These calculated values have been blurred a little, so none is exact.

The segregation energy relative to the bulk for the As-on-Si substitution with 3 Y and 3 Si neighbours in the film of the a-Y0.33Si0.67-on-Si contact (site 3, sample 4), according to approximate r²SCAN (Ansatz, on VASP's structure, k points: 4), is about -1.04 eV.
The binding energy of the complex (N_O••• + V_O•• -> (N_O-V_O)•••••, positive if bound) that approximate r2SCAN assigns to the N_O–V_O complex in monoclinic ordered Hf0.5Zr0.5O2 (#7, an ordered alloy) (remark: N_O–v_O(+5) may not be converged; a level of N_O–v_O may be missing) is -0.33 eV.
Checked the approximate HSE06 highest solute-jump saddle-point energy E_sp for Sn migration by the vacancy mechanism in ZnS (F-43m, zinc-blende, on Zn's site, paired with a vacancy of Zn, charge 0) and got about 1.3 eV.
Note on a Σ17(530) grain boundary in Mo with C in hole 1: energy of segregation per defect with approximate r2SCAN is about -1.88 eV.
The work per unit area to separate the interface without relaxation for the InTa/a-Al2O3 interface (remark: a learned potential made the glass), according to approximate r2SCAN, is about 0.31 J m-2.
Evaluating the segregation energy relative to the bulk for the Se-doped Si0.5Ge0.5/a-Ti0.50(Si,Ge)0.50 junction (wide sample 5, dopant on Si site 4 in layer 5, 4 neighboring Si) with approximate HSE06 (VASP, unrelaxed) gives -1.18 eV.
Note that the approximate r2SCAN ΔE_m for 3D migration for Sn migration by the interstitial mechanism in ZnS (F-43m, zinc-blende, charge +2) (remark: In r2SCAN a form with the displaced host atom further from the guest, or the host further rearranged, lies up to 0.2 eV below the lowest compact form) is 0.44 eV.
Here the conduction band offset (Cu2GeS3 relative to SiC2N4) for the monoclinic Cu2GeS3(010)/cubic SiC2N4(110) heterojunction is given by approximate r²SCAN+rVV10 with HSE06 band edges as about -2.62 eV.
System: the Sc_Hf–Ta_Hf complex in m-HfO2; functional: approximate HSE06; binding energy of the complex (neutral defects, positive if bound): about 4.2 eV.
Next is monolayer MoSTe stacked on monolayer MoSe2, where approximate r²SCAN+rVV10 with HSE06 band edges puts the conduction band offset (MoSTe relative to MoSe2) at about 0.21 eV.
The segregation energy relative to bulk germanium obtained with approximate HSE06 for the GaAs/Ge(001) heterojunction with Be replacing an interfacial Ge atom (1.55×10¹⁴ per cm²) is -0.58 eV.
Within approximate r2SCAN, the lowest obtained energy ΔE_min at 2.95 Å defect spacing and charge 0, measured from the closest-pair configuration for the Be_C–S_C complex in cubic diamond (C) comes to about 2.55 eV.
With exchange and correlation described by approximate r2SCAN, the migration barrier within the (0 0 1) plane for interstitial Ag (Ag_i) diffusion in rhombohedral aluminum oxide (Al2O3) (#167, corundum, 1+ charge state) is about 1.43 eV.
Here the lowest site segregation energy ΔE_seg for H in an hcp Co matrix (T = 550 K) is given by approximate r2SCAN as 0.0 eV.
Within approximate HSE06, the segregation energy relative to bulk germanium for Pb in place of Ge at the interface of GaAs on Ge(001) (1.55×10¹⁴ per cm²) comes to -0.21 eV.
For the lowest obtained energy ΔE_min at 3.96 Å defect spacing and charge -1, measured from the closest-pair configuration for the F_O–Sr_Zr complex in monoclinic ZrO2 (#14), the approximate r2SCAN value is 0.58 eV.
Here the valence band offset (Cd0.5625Mg0.4375S0.375Se0.625 relative to Cd0.3125Mg0.6875S0.875Te0.125) for Cd0.5625Mg0.4375S0.375Se0.625/Cd0.3125Mg0.6875S0.875Te0.125 on InP(001) is given by approximate HSE06 with spin–orbit coupling as 0.23 eV.
